Machine-learning estimates (not first-principles results).

Within ML-r2SCAN+U, Mn2V3O8 (space group P63) (remark: without LO-TO splitting) is found to have a highest phonon wavenumber at q = 0 (without LO–TO splitting) of 746 cm-1.
Within ML-r2SCAN with HSE06's shift, amorphous Zr80Sr20 oxide (remark: a learned potential made the glass; this method failed a lab check) is found to have an estimated optical gap E_opt from Tauc extrapolation of 5.22 eV.
SnMgBi2O6 (space group P1) was studied in ML-r2SCAN, where its estimated band gap equals 3.04 eV.
La(111) on SrO-ended SrTiO3(001) (cubic perovskite structure) was studied in ML-r2SCAN+rVV10 with HSE06 band edges, where its electron injection barrier equals 0.05 eV.
Within ML-r2SCAN+rVV10, SrTa2O6 (100) deposited on Ag2BaSnS4 (100) (remark: this method failed a lab check) is found to have a work of separation (WoS) of 0.69 J/m2.
PtRuTa8CaBa (space group P3m1) was studied in ML-r2SCAN+rVV10, where its estimated band gap equals 0.00 eV.
C10H6CuN6O8 (space group P-1) was studied in ML-r2SCAN (remark: without LO-TO splitting), where its highest phonon wavenumber at q = 0 (without LO–TO splitting) equals 3217 cm-1.
The (1-11) surface of LuNbO3 (space group P1) (from the bulk band edges) was studied in ML-r2SCAN, where its VBM depth below vacuum equals 3.85 eV.
Within ML-r2SCAN, TaSI (space group F-43m) is found to have an effective mass of electrons of 1.25 m_e.
Within ML-HSE06, the (001) surface of Ga4CO8 (space group C2/m) (from the bulk band edges) is found to have a VBM depth below vacuum of 9.43 eV.
Within ML-r2SCAN, AsTlPb (space group Fddd) is found to have an estimated band gap of 0.00 eV.
Within ML-r2SCAN+rVV10 with HSE06 band edges, KMgH3 (110) deposited on SrMg2Bi2 (10-11) is found to have a valence band offset of KMgH3 with respect to SrMg2Bi2 of -3.03 eV.